According to ML-r2SCAN+rVV10 with HSE06 band edges, a V$_{\mathrm{Li}}$ center in barium lithium tin selenide BaLi$_{2}$SnSe$_{4}$ in I222 (remark: further charges may be stable) has a transition level above valence band (0/-1) of 0.47 eV.